Estimates, from a fitted model

Each compound, then its ML-estimated photoemission threshold [eV]
H6SnCl3ON: 6.81